# Approximate values from a learned model for materials that may not exist

80.2TeO2-13.8Bi2O3-6Sc2O3 glass (mol%) by ML-r2SCAN+rVV10 (remark: a learned potential made the glass) => mass density ρm 6.1 g/cc
glassy Fe66B22C6Ta6 by ML-r2SCAN meta-GGA (remark: a learned potential made the glass) => mass density ρm 8.2 g/cc
75GeO2-14SiO2-11CaO glass (mol%) by ML-r2SCAN+rVV10 (remark: a learned potential made the glass) => mass density ρm 3.6 g/cc
amorphous Te22Se78 by ML-r2SCAN+rVV10 (remark: a learned potential made the glass) => mass density ρm 4.6 g/cc
Ge19Ta51Se30 glass by ML-r2SCAN+rVV10 (remark: a learned potential made the glass) => mass density ρm 10.9 g/cc
49.1SiO2-22.7Al2O3-28.2ZrO2 glass (mol%) by ML-r2SCAN+rVV10 (remark: a learned potential made the glass) => mass density ρm 3.3 g/cc
72.6TiO2-27.4Bi2O3 glass (mol%) by ML-r2SCAN+rVV10 (remark: a learned potential made the glass) => mass density ρm 6.4 g/cc
54.1SnO2-37.8SiO2-8.1In2O3 glass (mol%) by ML-r2SCAN+rVV10 (remark: a learned potential made the glass) => mass density ρm 5.1 g/cc
67.7HfO2-29.7SrO-2.6Al2O3 glass (mol%) by ML-r2SCAN+rVV10 (remark: a learned potential made the glass) => mass density ρm 7.6 g/cc
amorphous Fe29Co34Al25Zr12 by ML-r2SCAN meta-GGA (remark: a learned potential made the glass) => mass density ρm 6.7 g/cc
Ti0.84Hf0.13Si0.03O0.8N0.8 glass by ML-r2SCAN+rVV10 (remark: a learned potential made the glass) => mass density ρm 5.0 g/cc
Sb33As31Te20S16 glass by ML-r2SCAN+rVV10 (remark: a learned potential made the glass) => mass density ρm 5.3 g/cc
glassy Fe69B23Ta8 by ML-r2SCAN meta-GGA (remark: a learned potential made the glass) => mass density ρm 8.6 g/cc
amorphous Hf–Al–Ba–O–N (17.3 at.% Hf, 16.5 at.% Al, 4.6 at.% Ba, 56.6 at.% O and 4.9 at.% N) by ML-r2SCAN+rVV10 (remark: a learned potential made the glass) => mass density ρm 6.5 g/cc
amorphous Si77B8Ga15 by ML-r2SCAN meta-GGA (remark: a learned potential made the glass) => mass density ρm 4.0 g/cc
S22As56Te13Se9 glass by ML-r2SCAN+rVV10 (remark: a learned potential made the glass) => mass density ρm 4.3 g/cc